Machine-learning estimates, not calculations

When the barium-hafnium pair (Ba_Hf–Hf_i) in monoclinic hafnium(IV) oxide (space group P2_1/c) is calculated with ML-estimated hybrid DFT (HSE06) (remark: shallow levels aren't counted), the (−1/−2) thermodynamic transition level above the valence band edge is 5.24 eV.
When the beryllium-tungsten pair (Be_Ga–W_In) in CuAu-I ordered In0.5Ga0.5As (space group P-4m2) (an ordered alloy) is calculated with ML-estimated hybrid DFT (HSE06) (remark: shallow levels aren't counted), the (+1/0) thermodynamic transition level above the valence band edge is 0.49 eV.